Estimated by a model fitted to DFT

Crystal	Case	Theory	Binding energy when E_F lies at the host's own trapped hole's level [eV]
monoclinic HfO2	Sr substituting for Hf next to a Ni_i interstitial	estimated HSE06	-0.7